SrZr₂Ti₂As₆O₂₄ (0001) surface [R3̄], from the bulk band edges by ML-HSE06 hybrid DFT => ionization potential 9.08 eV
P63mc GaN(11-20) on F-43m ZnTe(110) by ML-r2SCAN+rVV10 with HSE06 band edges => valence offset (film less substrate) -1.36 eV
CuZn(110)/Co2Si-type Ni₂Si(210) stack by ML-r2SCAN+rVV10 (remark: this method failed a lab check) => work of separation 3.19 J/m²
KNaGdTaO₅ (001) surface [P4/nmm] by ML-r2SCAN meta-GGA => ionization potential 4.05 eV
magnesium rhodium phosphide (Mg₃Rh₂P₂) [Pbcm] by ML-r2SCAN meta-GGA => plasma frequency 2.54 eV
Hf₃Rh₂Pt₅Ag₁₀ intermetallic [P4/mmm] by ML-r2SCAN meta-GGA => plasma energy in r2SCAN 3.59 eV
KC₈F₁₅ [P1̄] by ML-HSE06 hybrid DFT => predicted band gap 6.05 eV
Mg₆Se₅S [C2/m], P replacing S (P(S)) by ML-DD-RSH-CAM (remark: further charges may be stable) => transition level above valence band (0/-1) 0.88 eV
Ti₀.₂₈Si₀.₇₂ glass (density 2.725 g/cm³) by ML-r2SCAN meta-GGA (remark: a learned potential made the glass) => static dielectric constant 20.6
Ga3Ta on amorphous Al2O3 by ML-r2SCAN meta-GGA (remark: a learned potential made the glass) => unrelaxed work of separation 0.69 J/m²
zinc-blende ZnTe(110)/tetragonal SnF₄(001) by ML-r2SCAN+rVV10 with HSE06 band edges => valence offset (film less substrate) 5.45 eV
TiGeBi [Pbcm] by ML-HSE06 hybrid DFT => predicted band gap 0.00 eV
Cs₂Sr₇ intermetallic [P3̄m1], (0001) face by ML-r2SCAN+rVV10 => work function 2.22 eV
CaLa₂Cu₂Au₅ intermetallic [Amm2], (102) face by ML-r2SCAN meta-GGA => work function 3.27 eV
Ge₃PdPt₁₈Rh₃Au₁₂ [C2/m] by ML-r2SCAN meta-GGA => bulk modulus 204 GPa
Al₀.₅₆Lu₀.₃₅La₀.₀₉O₁.₅ glass by ML-r2SCAN with HSE06's shift (remark: a learned potential made the glass; this method failed a lab check) => predicted Tauc gap 5.77 eV
β-Al1.5In0.25Ga0.25O3/β-AlGaO3 on β-Al0.5Ga1.5O3(−201) by an ML model of a dielectric-dependent hybrid+SOC (remark: this method failed a lab check) => hole barrier from the first layer into the second 0.07 eV
Zr₀.₅₃Hf₀.₂₅Al₀.₂₂O₁.₈₉ glass by ML-r2SCAN meta-GGA (remark: a learned potential made the glass) => static dielectric constant 19.6
Y(0001)/Ti-terminated tetragonal perovskite-type PbTiO₃(100) stack by ML-r2SCAN+rVV10 with HSE06 band edges => electron barrier 0.25 eV
tetragonal Cu₂CdSiTe₄(103) deposited on cubic Ge(110) by ML-r2SCAN+rVV10 (remark: this method failed a lab check) => work of separation 1.11 J/m²
orthorhombic LaGaO₃(110) covered by cubic HfW₂(111) by ML-r2SCAN+rVV10 with HSE06 band edges (remark: this method failed a lab check) => electron barrier 1.83 eV
Hf₅Al₄In intermetallic [P4/mmm] by ML-r2SCAN meta-GGA => plasma frequency 4.85 eV
cubic CdF₂(111) covered by tetragonal YSi₂(001) by ML-r2SCAN+rVV10 with HSE06 band edges (remark: this method failed a lab check) => electron barrier 0.23 eV
GePd₅Pt₄ [C2/m] by ML-r2SCAN meta-GGA => shear modulus 54 GPa